According to ML-DFT (r2SCAN), amorphous SiO2/HfO2 with an oxide layer of 50% Mg and 50% Ti, at 10.9×10¹⁴ cations/cm² (remark: a learned potential made the glass; this method failed a lab check; the HfO2 is largely crystalline) has a threshold shift of -0.180 V.